Surrogate-model predictions

Ca on Ge's site next to La on Ge's site in α-quartz GeO2 in P3121 was studied in ML-estimated HSE06 (remark: shallow levels aren't counted), where its ε(2-/3-) − E_v equals 3.86 eV.
Within ML-estimated HSE06, the C–Lu complex (C(N)–Lu(Al)) in w-AlN (remark: shallow levels aren't counted) is found to have an ε(+/0) − E_v of 0.62 eV.
As on O's site next to Ca on Hf's site in monoclinic HfO2 in P21/c was studied in surrogate HSE06 (remark: shallow levels aren't counted), where its ε(2-/3-) − E_v equals 3.17 eV.
The Cu–O complex (Cu(i)–O(i)) in θ-Al2O3 was studied in estimated HSE06 (remark: shallow levels aren't counted), where its ε(0/-) − E_v equals 3.58 eV.
Within ML-estimated HSE06, the O–vacancy complex (O(Si)–V(O)) in α-quartz SiO2 in P3_221 (remark: shallow levels aren't counted) is found to have an ε(-/2-) − E_v of 6.33 eV.
The Co–Cr complex (Co(i)–Cr(i)) in zincite (ZnO) was studied in estimated HSE06 (remark: shallow levels aren't counted), where its ε(4+/3+) − E_v equals 0.59 eV.
The F–vacancy complex (F(S)–V(W)) in 2H-WS2 in P6_3/mmc was studied in ML-predicted HSE06 (remark: shallow levels aren't counted), where its ε(0/-) − E_v equals 0.3 eV.
The As–Ti complex (As(In)–Ti(In)) in bixbyite In2O3 in Ia-3 was studied in ML-HSE06 (remark: shallow levels aren't counted), where its ε(3+/+) − E_v equals 2 eV.
Y on Sc's site next to interstitial Ni in cubic Sc2O3 in Ia-3 was studied in ML-estimated HSE06 (remark: shallow levels aren't counted), where its ε(0/2-) − E_v equals 5.42 eV.
The Mo–C complex (Mo(C)–C(i)) in diamond (C) was studied in ML-estimated HSE06 (remark: shallow levels aren't counted), where its ε(+/0) − E_v equals 2.1 eV.
Within estimated HSE06, the Al–O complex (Al(C)–O(i)) in 4H-SiC in P6_3mc (remark: shallow levels aren't counted) is found to have an ε(+/0) − E_v of 1.5 eV.
Within ML-predicted HSE06, As on O's site next to Be on In's site in InGaZnO4 in P2/m (an ordered alloy) (remark: shallow levels aren't counted) is found to have an ε(5+/4+) − E_v of 0.16 eV.